In place of calculations or measurements, all entries below give a machine-learned model's estimate of what the named method would yield. Some random noise has been added.

The segregation energy for interstitial cobalt at the Ge(100) face beneath a layer of LaSi (FeB type) (remark: an idealized interface), according to ML-DFT (r2SCAN), is about -1.56 eV.
We consider Co(0001) in contact with N-ended δ-MoN-structured MoN(112̄0) across an interface containing 1.3e15 atoms/cm² of chlorine (remark: not checked against measurements), for which the ML-DFT (r2SCAN) separation energy per unit area (after relaxation, impurity kept on the side that minimizes the energy) is 1.6 J/m2.
The ML-hybrid DFT (HSE06) number for the pairing energy for neutral defects (positive = bound) of the calcium–oxygen complex (Ca(Si)–O(Si)) in Si (silicon) is 3.4 eV.
The ML-r2SCAN+rVV10 functional places the work of separation (relaxed separated slabs minus the joined interface, per unit area, with the impurity on its preferred side) for an interface holding a sheet density of 2.3e14 chromium atoms per cm² between W(110) and rock salt-structured HfN(110) (remark: this method has passed no lab check, and failed one on pairs that react) at about 4.6 J/m2.
In ML-DFT (r2SCAN), the segregation energy per atom (most stable interface position minus a position inside the semiconductor) associated with the hafnium interstitial in the interfacial region of PdCoO₂/Si(111) (remark: an idealized interface) is -3.5 eV.
In the ML-r2SCAN+rVV10 description of the Sb(0001)/ruthenium diboride-structured RuB₂(110) junction incorporating 13.7 atoms/nm² of fluorine (remark: this method has passed no lab check, and failed one on pairs that react), the impurity-modified work of separation is 0.43 J/m2.
ML-hybrid DFT (HSE06) E_b for neutral pair from neutral constituents (positive = bound) for Al replacing Si neighboring Br replacing C in 3C-SiC: about 3.4 eV.
When the Cu(111)/B-ended aluminium diboride-structured HfB₂(0001) boundary decorated with sulfur impurities at 3.9e14 cm⁻² (remark: this method has passed no lab check, and failed one on pairs that react) is treated with ML-r2SCAN+rVV10, the relaxed work of separation (cost per unit area of detaching the film, with the impurity on the more favourable face) is 1.9 J/m2.
The table lists the ML-hybrid DFT (HSE06) binding energy of the added interstitial for the cobalt interstitial trapped by a cluster of one Te substituted next to a vacancy in α-germanium (remark: all defects neutral) as 2.5 eV.
The value we adopt for the ML-DFT (r2SCAN) interfacial work of separation (both surfaces relaxed, impurity retained by the one that binds it more strongly) of W(110) in contact with Fe2P-structured Pd₂Si(112̄1) across an interface containing 7.5 atoms/nm² of fluorine (remark: not checked against measurements) is 0.6 J/m2.
Checked the ML-hybrid DFT (HSE06) E_b (isolated defects minus complex) for neutral pair from neutral constituents for the O-Ga pair (Oᵢ–Ga_Ge) in zincblende Si₀.₅Ge₀.₅ (chemically ordered alloy) and got 0.4 eV.
